Q: What does ML-r²SCAN+rVV10 give for non-crystalline 52.6Ga2O3-19.8P2O5-27.6SiO2 (mol%) (remark: a learned potential made the glass)?
A: The formation energy is -2.27 eV/atom.

Task: estimate the ML-DFT-r2SCAN result for a-Fe86W14 (remark: a learned potential made the glass).
Answer: formation energy 0.24 eV/atom